Estimates, from a fitted model

Columns: ML-estimated bandgap [eV]; ML-estimated high-frequency dielectric constant; ML-estimated atomic volume Ω [Å³]; ML-estimated bulk modulus [GPa]
Hg3SeS2 0.67 9.2 25.9 56
Cs2CdHg5S7 1.78 5.7 27.5 36.2
TaAg3Se4 2.26 5.3 27.7 21.6
Ca2V3Se5O18 2.56 3.90 13.49 48.9
Al0.68Ga0.32N 4.95 4.40 10.76 204
RbPrGeSe4 2.30 5.6 30.3 21.7
TlAs2H5O8 4.42 2.83 12.30 24.6
KAlSe2 3.54 4.08 28.3 21.9
YScTeO6 4.33 3.65 12.57 152
Nd2ZnS2O2 (I4/mmm) 3.03 5.5 18.33 96
CaEuZnSb2 0.48 12.8 28.9 40.8
Li14P2(N2S)3 (P-3) 3.55 4.13 11.05 60
RbCu4O3 1.58 5.2 16.05 38.5
Ba1.98Ca0.02ZnSO6 5.52 3.27 14.17 88
NaPrSe2 2.76 5.5 27.3 38.1
EuP6Sn2Zn4 0.88 11.8 21.4 70
Nb0.8CoSb0.95P0.05 0.56 20.2 17.64 146
ZnPt3O6 1.20 9.3 11.18 234
GeN 2.22 6.2 13.80 84
RbGe0.56Sn0.44Br3 2.15 4.52 36.0 14.7
PbS0.64Se0.36 (Fm-3m) 0.31 18.7 27.0 53
K0.6Na0.4Cl 8.25 2.29 27.1 20.9
Rb3Bi0.45Sb1.55Br9 2.36 4.34 37.1 14.0
H2Se 4.24 3.33 17.22 7.9